Neural-network predictions for known or invented materials (not simulated directly).

With ML-r2SCAN+U, we obtain for rock salt cupric oxide(110) surface (from the bulk band edges) an ionization potential of 5.54 eV.